Estimated by a model fitted to DFT

alpha-Al2O3 (R-3c), Be on Al's site next to interstitial O | ML-estimated hybrid DFT (HSE06) | E_bind for Be_Al^+ + O_i^+ -> (Be_Al-O_i)^2+ (> 0 is attractive) 1.21 eV
2H-WSe2 (P63/mmc), Cd on W's site next to N on Se's site | ML-estimated hybrid DFT (HSE06) | E_bind for Cd_W^0 + N_Se^- -> (Cd_W-N_Se)^- (> 0 is attractive) 0.38 eV
Y3Al5O12 (Ia-3d, cubic), interstitial antimony diffusion, garnet, triply positive | surrogate DFT (r2SCAN) | migration barrier 1.46 eV
SnO2 (P42/mnm, tetragonal), interstitial molybdenum diffusion, rutile, doubly positive | estimated DFT (r2SCAN) | migration barrier 1.12 eV
wurtzite BeO (P63mc), C on O's site next to Zr on Be's site | ML-hybrid DFT (HSE06) | E_bind for neutral defects (> 0 is attractive) 7.93 eV
baddeleyite (ZrO2), complex formed by a substitutional indium impurity at the zirconium site and a substitutional nitrogen impurity at the oxygen site (In_Zr–N_O) | ML-hybrid DFT (HSE06) (remark: shallow levels aren't counted) | charge-state transition level (6+/4+) referenced to the VBM 0.33 eV
h-BN (P63/mmc, hexagonal), complex formed by a substitutional carbon impurity at the boron site and a substitutional silicon impurity at the boron site (C_B–Si_B) | estimated hybrid DFT (HSE06) (remark: shallow levels aren't counted) | charge-state transition level (2+/+) referenced to the VBM 2.24 eV
cubic CeO2, complex formed by a substitutional chlorine impurity at the oxygen site and a substitutional zirconium impurity at the cerium site (Cl_O–Zr_Ce) | estimated hybrid DFT (HSE06) | E_bind for neutral defects (> 0 is attractive) 0.59 eV
C (Fd-3m, cubic), vacancy-assisted diffusion of substitutional gallium on carbon sites, diamond-cubic, singly negative | ML-DFT (r2SCAN) | migration barrier 8.92 eV
β-Ga2O3, complex formed by a substitutional carbon impurity at the oxygen site and a substitutional nitrogen impurity at the oxygen site (C_O–N_O) | surrogate hybrid DFT (HSE06) (remark: shallow levels aren't counted) | charge-state transition level (3+/+) referenced to the VBM 2.63 eV
HfO2 (Pca21, orthorhombic), complex formed by a substitutional copper impurity at the hafnium site and a substitutional tantalum impurity at the hafnium site (Cu_Hf–Ta_Hf) | ML-hybrid DFT (HSE06) (remark: shallow levels aren't counted) | charge-state transition level (0/-) referenced to the VBM 1.67 eV
α-quartz SiO2 (P3221, trigonal), complex formed by a substitutional carbon impurity at the oxygen site and a silicon monovacancy (C_O–V_Si) | estimated hybrid DFT (HSE06) | E_bind for Fermi level at the conduction band minimum (> 0 is attractive) -3.27 eV